Estimated by a model fitted to DFT

cubic TmAu (110)/cubic Rb₂SnCl₆ (110)
functional: ML-r2SCAN+rVV10
remark: this method failed a lab check: work of separation
ideal work of separation (W_sep): 1.58 J m-2

tetragonal NbAs (001)/hexagonal SrPd₅ (101̄0)
functional: ML-r2SCAN+rVV10
ideal work of separation (W_sep): 4.65 J m-2

cubic SrPd₂ (111)/orthorhombic PbBr₂ (001)
functional: ML-r2SCAN+rVV10
remark: this method failed a lab check: work of separation
ideal work of separation (W_sep): 1.05 J m-2

CoAl(110) on IrO2(100) (rutile structure)
functional: ML-r2SCAN+rVV10
remark: this method has passed no lab check, and failed one on pairs that react
separation work: 3.65 J m-2

tetragonal NbP (001)/cubic HfN (100)
functional: ML-r2SCAN+rVV10
ideal work of separation (W_sep): 5.13 J m-2

orthorhombic TaNi₃ (100)/orthorhombic GeSe (100)
functional: ML-r2SCAN+rVV10
remark: this method failed a lab check: work of separation
ideal work of separation (W_sep): 2 J m-2

tetragonal TaP (103)/cubic ZrO₂ (110)
functional: ML-r2SCAN+rVV10
remark: this method failed a lab check: work of separation
ideal work of separation (W_sep): 1.21 J m-2

hexagonal Co (0001)/tetragonal BiOI (001)
functional: ML-r2SCAN+rVV10
remark: this method failed a lab check: work of separation
ideal work of separation (W_sep): 0.55 J m-2

cubic InTe (111)/monoclinic Ba₂TiO₄ (001)
functional: ML-r2SCAN+rVV10
remark: this method failed a lab check: work of separation
ideal work of separation (W_sep): 0.47 J m-2

cubic ZrN (100)/tetragonal Ir₃Si (001)
functional: ML-r2SCAN+rVV10
ideal work of separation (W_sep): 3.56 J m-2

P63/mmc CrSb(0001) on P3121 BiPO4(0001)
functional: ML-r2SCAN+rVV10
remark: this method failed a lab check: work of separation
ideal work of separation (W_sep): 1.73 J m-2

orthorhombic YSi (001)/hexagonal Si₃N₄ (101̄0)
functional: ML-r2SCAN+rVV10
remark: this method failed a lab check: work of separation
ideal work of separation (W_sep): 2.42 J m-2